Rough figures, taken from calculations and perturbed at random

Calculations on an Y-on-Hf substitution adjacent to a Sn-on-Hf substitution in baddeleyite-type HfO<sub>2</sub> with approximate HSE06 yield a pair binding energy (isolated defects minus complex) for Sn<sub>Hf</sub><sup>0</sup> + Y<sub>Hf</sub><sup>0</sup> -> (Sn<sub>Hf</sub>-Y<sub>Hf</sub>)<sup>0</sup> of 0.14 eV.